Q: What does ML-hybrid DFT (HSE06) give for Ba3CaTe2S3 in #176?
A: The ion-clamped dielectric constant is 5.50.